Within ML-r2SCAN+SOC, LiBeGa2H9 (Pbam) is found to have an energy separation of the spin-split valence bands of 0.0 meV.
Within ML-r2SCAN+SOC, Li8Ho8NiHg7F48 (P2_12_12_1) is found to have an energy separation of the spin-split valence bands of 0.1 meV.
C10H16O4Se2 (P1) was studied in ML-r2SCAN+SOC, where its energy separation of the spin-split valence bands equals 7.9 meV.
In3Se4 (C2/m) was studied in ML-r2SCAN+SOC, where its energy separation of the spin-split valence bands equals 0.0 meV.
Within ML-r2SCAN+SOC, Si5H11FN4O (P2_1) is found to have an energy separation of the spin-split valence bands of 0.0 meV.
Within ML-r2SCAN+SOC, RaMg2Si2GeO9 (C2/c) is found to have an energy separation of the spin-split valence bands of 0.0 meV.
Within ML-r2SCAN+SOC, Cs2AgGa3F12 (R-3m) is found to have an energy separation of the spin-split valence bands of 0.0 meV.
Rh4Al2O9 (P6_3) was studied in ML-r2SCAN+SOC, where its energy separation of the spin-split valence bands equals 5.8 meV.
Within ML-r2SCAN+SOC, TlMoO3(IO3) (Pna2_1) is found to have an energy separation of the spin-split valence bands of 3.1 meV.
Within ML-r2SCAN+SOC, Rb2UO2S2 (C2/m) is found to have an energy separation of the spin-split valence bands of 0.0 meV.
Be13C5N2 (R3m) was studied in ML-r2SCAN+SOC, where its energy separation of the spin-split valence bands equals 0.0 meV.
Within ML-r2SCAN+SOC, Sc3O3P (R-3) is found to have an energy separation of the spin-split valence bands of 0.0 meV.